{"formula": "Hg2Ga2S5", "sg": "No. 5", "xc": "ML-r2SCAN meta-GGA", "predicted band gap [eV]": 1.5}
{"formula": "BaNiCr2O8(10-11) surface", "sg": "No. 148", "xc": "ML-r2SCAN+rVV10", "surface energy [J/m²]": 0.6}
{"formula": "ordered Sn0.75Ge0.25O2", "sg": "No. 71", "case": "La atom occupying an O lattice site (La_O)", "xc": "an ML model of the study of a defect (r2SCAN, against HSE06's band edges)", "remark": "further charges may be stable", "defect's formation energy in mid-gap, under the growth that favours it [eV]": 3.0}
{"formula": "Ce2Ni7N3", "sg": "No. 191", "xc": "ML-r2SCAN meta-GGA", "plasma frequency [eV]": 1.8}
{"formula": "orthorhombic CaTiO3(100)/tetragonal BaTiO3(110) interface", "xc": "ML-r2SCAN+rVV10 with HSE06 band edges", "valence offset (film less substrate) [eV]": -0.4}
{"formula": "YTh3N5", "sg": "Cmcm", "case": "interstitial H, in the growth that favours it most", "xc": "ML-r2SCAN with HSE06 band edges", "remark": "further charges may be stable", "formation energy with Fermi level in mid gap [eV]": -0.1}
{"formula": "Be2Ge2AsP3", "sg": "C2", "xc": "ML-r2SCAN meta-GGA", "bulk modulus [GPa]": 88}
{"formula": "Mg13NbV6F40", "sg": "No. 47", "xc": "ML-r2SCAN+U", "shear modulus [GPa]": 47}